ML-r²SCAN predicts that rhombohedral Sc2Zn in R3 has an interband ε2 (3 eV) of 9.6.
ML-r²SCAN predicts that hexagonal Y3Pd3Al2 in P6_3/mcm has an interband ε2 (3 eV) of 10.3.